Machine-learning estimates.

Compound; Symmetry; Theory; Remark; Result
β-(AlxGa1−x)2O3 (x = 0.25)/β-Al1.25In0.25Ga0.5O3 heterostructure, pseudomorphic on β-AlGaO3(001); -; an ML model of a dielectric-dependent hybrid+SOC; this method failed a lab check; valence band offset ΔEv (positive if lower in the second layer) 0.17 eV
Rb2Tl4Pd3Se3O6; I-42d; ML-HSE; -; predicted energy band gap 1.50 eV
amorphous As26La13Ag16S45; -; ML-r²SCAN+rVV10; a learned potential made the glass; formation energy -0.56 eV/atom
BaSiTeO6; P-31c, #163; ML-r²SCAN; -; total (electronic + ionic) dielectric constant 9.6